These calculated values have been blurred a little, so none is exact.

With exchange and correlation described by approximate HSE06, the top of the highest hop in which the guest moves for Vac_{O}-mediated F_{O} diffusion in wurtzite BeO (singly positive) (remark: At the highest saddle the closed shell isn't the lowest electronic state) is about 4.18 eV.
Here the work of separation for the hexagonal Ta3AlC2(0001)/D022 NbGa3(001) interface is given by approximate r2SCAN+rVV10 as 4.87 J/m².
The short answer is that the approximate r²SCAN top of the highest hop in which the guest moves for Vac_{Zn}-mediated Sn_{Zn} diffusion in zinc blende ZnS (net charge 0) is 1.10 eV.
Property: upper bound on the migration barrier (in all three dimensions); system: diffusion of interstitial Ar in 4H-SiC (net charge 0) (remark: At the highest saddle the closed shell isn't the lowest electronic state); approximate r²SCAN value: 3.18 eV.
For reference, the approximate HSE06 migration barrier (in all three dimensions) for diffusion of interstitial O in zinc blende GaP (net charge 0) is 2.9 eV.
Turning to diffusion of interstitial C in monoclinic HfO2 (net charge +4), the approximate r²SCAN upper bound on the migration barrier (within the (1 0 0) plane) amounts to 1.93 eV.
Approximate HSE06 | Zn on Si's site next to interstitial F in diamond cubic Si (Fd-3m) | binding energy (positive if they attract) (between neutral defects) | about 2.01 eV
Approximate r²SCAN | B in place of Ge or Si at the interface of Si0.75Ge0.25 on Si(110) (0.6×10¹⁴ per cm²) (remark: the alloy is an ordered stand-in) | segregation energy (from the interior of Si) | -0.09 eV
Note that the approximate r²SCAN unrelaxed work of separation for crystalline NbRe on amorphous ZrO2 (remark: a learned potential made the glass) is about 3.62 J/m².
Note on a bilayer with HfS2 on top of BiClTe (remark: this method failed a lab check: barrier for holes): hole barrier from the lower sheet into the upper with approximate r2SCAN+rVV10 with HSE06 band edges is 0.77 eV.
Within approximate r²SCAN, the free energy of segregation to grain boundaries for the W(Pt) alloy at 800 K comes to -1.8 eV.
For the interface between Au(001) and SrMoO4(001) (remark: this method failed a lab check: a work of adhesion's change between two substrates), approximate r2SCAN+rVV10 gives the work of separation as 0.69 J/m².
The approximate r2SCAN+rVV10 value of the work of separation for the orthorhombic TiGe2(010)/cubic ZrB12(111) interface is about 3.62 J/m².
The predicted transition level below conduction band (-1/-2) for Ca on Hf's site next to a vacancy of O in monoclinic HfO2 (P21/c), using approximate HSE06, is 0.40 eV.
For reference, the approximate r²SCAN upper bound on the migration barrier (in all three dimensions) for diffusion of interstitial B in rutile SnO2 (triply positive) is about 2.39 eV.
The approximate HSE06 result for the segregation energy (from the interior of Ge) of substitutional Bi on Ge or Si sites at the Ge/Si0.25Ge0.75(001) interface (1.59×10¹⁴ per cm²) (remark: the alloy is an ordered stand-in) is 0.0 eV.
We report the approximate r²SCAN upper bound on the migration barrier (in all three dimensions) for Na migration by the interstitial mechanism in HfZrO4 (Pc, ordered ferroelectric, charge +1) as about 2.59 eV.
As for Sb_Si at the a-Ti0.50Si0.50/Si contact (plane 2, site 1, 4 Si neighbours, sample 14), the shift of the electron barrier with approximate HSE06 with spin–orbit coupling comes out at about -0.05 eV.
